ML estimates for known or invented materials:

Within ML-r2SCAN+rVV10 with HSE06 band edges, monoclinic Ga2Se3(010)/cubic SrTiO3(100) is found to have a valence band offset Ev(Ga2Se3) − Ev(SrTiO3) of 2.02 eV.